Surrogate-model predictions

A complex of substitutional P on the O sublattice and an extra, interstitial Al atom in θ-Al2O3 (space group C2/m) was studied in surrogate HSE06 (remark: shallow levels aren't counted), where its depth of the +4/+2 level below the CBM equals 5.52 eV.